Q: What does ML-r²SCAN+U give for the (011) facet of barium yttrium nickel oxide BaY₂NiO₅ (#71) (from the bulk band edges)?
A: The valence band maximum below the vacuum level is 2.97 eV.

Task: estimate the ML-r²SCAN+rVV10 result for LaAu₃(SiN)₆·3H₂O (#193) (remark: without LO-TO splitting).
Answer: highest optical phonon frequency at Γ 3002 cm⁻¹

Task: estimate the ML-DFT (r2SCAN) result for the hafnium silicate–largely disordered IrTi interface (remark: a learned potential made the glass; this method failed a lab check).
Answer: effective work function 4.27 eV

Q: What does ML-r²SCAN+rVV10 with HSE06 band edges give for silver thiophosphate (100) covered by nickel disilicide (110), fit 2 (remark: this method failed a lab check)?
A: The φBn is 0.94 eV.

Task: estimate the ML-r²SCAN+rVV10 with HSE06 band edges result for P63/mmc MoS2(0001) on Fd-3m ZnCr2O4(100).
Answer: valence band offset ΔEv (positive if lower in ZnCr₂O₄) 2.03 eV

Task: estimate the ML-r²SCAN+rVV10 with HSE06 band edges result for a molybdenum atom occupying an arsenic lattice site in strontium magnesium arsenide SrMg₂As₂ (#164) (remark: further charges may be stable).
Answer: (1+/0) level relative to the valence band maximum 0.55 eV

Task: estimate the ML-r²SCAN+rVV10 result for Mg₃Y₂Ca₅Rb₂Te₁₂ (#199).
Answer: me* 0.73 m₀

Q: What does ML-r²SCAN+rVV10 and HSE06 give for C₁₅H₂₂O₂ (#24)?
A: The optical permittivity ε_opt is 2.52.